Machine-learning estimates, not calculations

Sn (100) on BaZnOS (001) by surrogate r2SCAN+rVV10 (remark: this method failed a lab check: work of separation) => work of separation W_sep 0.5 J/m^2
Ta2C (01-11) on Pd2Si (11-21) by surrogate r2SCAN+rVV10 => work of separation W_sep 3.5 J/m^2
P6/mmm BaAg5(11-21) on Fd-3m LaNi2(100) by surrogate r2SCAN+rVV10 => work of separation W_sep 2.3 J/m^2
CoPt (001) on HfIr3 (111) by surrogate r2SCAN+rVV10 => work of separation W_sep 4.8 J/m^2
SrS2 (112) on BAs (110) by surrogate r2SCAN+rVV10 => work of separation W_sep 0.8 J/m^2
P42/mnm MgF2(100) on Fm-3m Mg2Si(110) by surrogate r2SCAN+rVV10 => work of separation W_sep 1.1 J/m^2
Au (100) on KNdS2 (0001) by surrogate r2SCAN+rVV10 (remark: this method failed a lab check: work of separation) => work of separation W_sep 0.4 J/m^2
Pd (111)/B-terminated W2B (001) stack by surrogate r2SCAN+rVV10 (remark: this method has passed no lab check, and failed one on pairs that react) => work of separation W_sep 4.3 J/m^2
Y2C (10-14) on CaAl4O7 (110) by surrogate r2SCAN+rVV10 (remark: this method failed a lab check: work of separation) => work of separation W_sep 2.3 J/m^2
P63/mmc Ru(0001) on Im-3m Li(111) by surrogate r2SCAN+rVV10 => work of separation W_sep 2.4 J/m^2
Pt2Ge (10-10) on BaMoO4 (112) by surrogate r2SCAN+rVV10 (remark: this method failed a lab check: work of separation) => work of separation W_sep 0.7 J/m^2
I4/mmm NbGa3(001) on P-3m1 PtSe2(0001) by surrogate r2SCAN+rVV10 => work of separation W_sep 1.2 J/m^2
MgB2 (0001) on cubic ZrO2 (111) by surrogate r2SCAN+rVV10 (remark: this method failed a lab check: work of separation) => work of separation W_sep 1.2 J/m^2
YAg (110) on BaPbO3 (100) by surrogate r2SCAN+rVV10 (remark: this method failed a lab check: work of separation) => work of separation W_sep 4.9 J/m^2
P63/m Nb3Se4(10-10) on R-3m Ba2NF(0001) by surrogate r2SCAN+rVV10 (remark: this method failed a lab check: work of separation) => work of separation W_sep 0.8 J/m^2
Cd (10-10) on tetragonal BaTiO3 (110) by surrogate r2SCAN+rVV10 (remark: this method failed a lab check: work of separation) => work of separation W_sep 0.7 J/m^2